Sr2Bi2Te2Se2BrCl (P312); ML-r²SCAN+rVV10; shear modulus G 15 GPa
Ni21Ag8Au3 (Pm-3m); ML-r²SCAN, quasi-harmonic to first order; direction-averaged linear expansion coefficient αL(300 K) computed with the r2SCAN functional 14 10⁻⁶/K